Predictions of a model fitted to DFT for materials that may not exist (not simulated directly):

formula	symmetry	theory	isotopically pure average lattice thermal conductivity at 300 K (r2SCAN, BTE) [W/m·K]
Mg6SnO8	P6_3cm, No. 185	ML-r2SCAN	11